{"compound": "SiBAsO6", "space_group": "#5", "method": "ML-r²SCAN+rVV10", "shear modulus [GPa]": 42.6}